crystal; symmetry; method; shear modulus [GPa]
Co4BiTe7; P-4m2; ML-r²SCAN+rVV10; 24.0
monoclinic C₅H₁₀N₂O₆; P2₁; ML-r²SCAN+rVV10; 9.1
tetragonal Zn₂GeSiP₄; I4̄; ML-DFT (r2SCAN); 58
Y2InAs; Cmcm; ML-r²SCAN+rVV10; 41.8
monoclinic AgC₂O₂; P2₁/c; ML-r²SCAN+rVV10; 12.8
ZnRhPb4; I4/mcm; ML-r²SCAN+rVV10; 19.9
rhombohedral Pb₄ScSb₃O₁₃; R3m; ML-DFT (r2SCAN); 79
V4W5Mo; P4/mmm; ML-DFT (r2SCAN); 89